* ZnSiN₂ in Pna2₁, Al substitutional on Zn: ML-r²SCAN with HSE06 band edges (remark: further charges may be stable) trap level Et − Ev (+/0) 4.78 eV
* CaLi₄Ba₆Te₄S₅ in P2₁/c, 300 K: ML-r²SCAN+rVV10 isotopically pure lattice thermal conductivity 1.81 W/m-K